Estimates, from a fitted model

The ML-estimated formation enthalpy of La4FeB2Se10 is close to -1.5 eV/atom.
The ML-estimated formation enthalpy of TiFe6Si3Se2O18 is close to -2.1 eV/atom.
The ML-estimated formation enthalpy of Cs3Eu4Tc3O18 is close to -2.5 eV/atom.
The ML-estimated formation enthalpy of Ge3Ru is close to -0.20 eV/atom.
The ML-estimated formation enthalpy of Al5Ag is close to -0.02 eV/atom.
The ML-estimated formation enthalpy of Cs2MgBr4 is close to -2.1 eV/atom.
The ML-estimated formation enthalpy of Zr6Bi2H4SO20 is close to -2.5 eV/atom.